formula, functional, remark, E_form [eV/atom]
amorphous As87La13 oxynitride with 35% N, ML-DFT (r2SCAN), a learned potential made the glass, -1.48
a-Ga8Ge16As29Te47 (at.%), ML-r2SCAN+D3, a learned potential made the glass, 0.02
a-TaO1.73N0.52, ML-DFT (r2SCAN), a learned potential made the glass, -2.29
a-Si0.61Ti0.39O1.17N0.55, ML-DFT (r2SCAN), a learned potential made the glass, -2.27
"a-MgO–Sc2O3 (96.9 mol% MgO, 3.1 mol% Sc2O3)", ML-DFT (r2SCAN), a learned potential made the glass, -2.75
a-(Ta2O5)0.446(SiO2)0.347(Al2O3)0.107(Sc2O3)0.099, ML-DFT (r2SCAN), a learned potential made the glass, -3.04
a-Si6As19Se65S10 (at.%), ML-r2SCAN+D3, a learned potential made the glass, -0.07
a-(Al2O3)0.318(SiO2)0.485(La2O3)0.197, ML-DFT (r2SCAN), a learned potential made the glass, -3.25